Rough figures, taken from calculations and perturbed at random

Br migration by the interstitial mechanism in HfO2 (space group P21/c) (monoclinic, charge -1) was studied in approximate r2SCAN (remark: The r2SCAN search in 240 sites also met a path whose top is at only about 1.2 eV), where its migration barrier in the (1 0 0) plane equals 1.69 eV.